Estimated by a model fitted to DFT

ML-HSE06 run on monoclinic HfO2, nearest-neighbor pair of phosphorus on the hafnium site and a B_Hf substitution (remark: shallow levels aren't counted) finished: depth of the 0/-2 level below the CBM = 1.48 eV
ML-estimated HSE06 run on litharge-type SnO, Sb substituting for Sn paired with the N interstitial at nearest-neighbour distance (remark: shallow levels aren't counted) finished: distance of the +2/0 level below the conduction band = 0.55 eV
surrogate HSE06 run on wurtzite BeO, nearest-neighbor pair of an O interstitial and a Zr_Be substitution (remark: shallow levels aren't counted) finished: -2/-3 transition level relative to the CBM (downward) = 0.44 eV
ML-estimated HSE06 run on zinc-blende ZnSe (space group F-43m), nearest-neighbor pair of niobium replacing a zinc atom and carbon at a selenium site (remark: shallow levels aren't counted) finished: ε(+1/0) measured down from the conduction band edge = 2.24 eV
surrogate HSE06 run on InGaZnO4 (space group P2/m), Re-on-Ga substitution directly beside the Lu_Ga substitutional defect, an ordered alloy (remark: shallow levels aren't counted) finished: +4/+3 level below the conduction band minimum = 1.75 eV
ML-HSE06 run on 4H-SiC (space group P63mc), 1NN complex of Sb at a site normally held by Si with interstitial Mn (remark: shallow levels aren't counted) finished: transition level below conduction band (+1/0) = 0.54 eV
ML-predicted HSE06 run on Hf0.5Zr0.5O2 in hafnia's polar orthorhombic form, with Hf and Zr in alternate (001) planes, single Cu interstitial and one La atom in place of a host Zr atom side by side (remark: shallow levels aren't counted) finished: ε(0/-2) measured down from the conduction band edge = 0.75 eV
ML-estimated HSE06 hybrid DFT run on Si-I, phosphorus substitutional paired with vanadium in an interstitial position (remark: shallow levels aren't counted) finished: transition level below conduction band (+2/+1) = 0.65 eV